Properties predicted by machine learning for possibly hypothetical materials:

Ag3Zn2Bi2 [C2/m]
functional: ML-r2SCAN meta-GGA
θ_Debye: 142 K